Estimated by a model fitted to DFT

P-3m1 La2O3(0001) on P63/m Si3N4(11-20) | surrogate r²SCAN+rVV10 | work of separation: 1.85 J/m²
monoclinic HfSe3 (001)/tetragonal BaSrTi2O6 (110) [perovskite (100)] junction | surrogate r²SCAN+rVV10 | work of separation: 0.49 J/m²
hexagonal InN (11-20)/pyrite-type PtAs2 (100) junction | surrogate r²SCAN+rVV10 | work of separation: 2.56 J/m²
cubic TmAu (100)/hexagonal SrPd5 (10-10) junction | surrogate r²SCAN+rVV10 | work of separation: 4.2 J/m²
tetragonal CdSnAs2 (100)/cubic AlSb (100) junction | surrogate r²SCAN+rVV10 | work of separation: 1.54 J/m²
P42/mnm TaO2(100) on Pm-3m Ni3Si(111) | surrogate r²SCAN+rVV10 | work of separation: 1.66 J/m²
hexagonal Tm (0001)/tetragonal CuAlS2 (110) junction | surrogate r²SCAN+rVV10 (remark: this method failed a lab check: work of separation) | work of separation: 2.29 J/m²
cubic Nb3Al2C (100)/tetragonal AuI (001) junction | surrogate r²SCAN+rVV10 (remark: this method failed a lab check: work of separation) | work of separation: 1.19 J/m²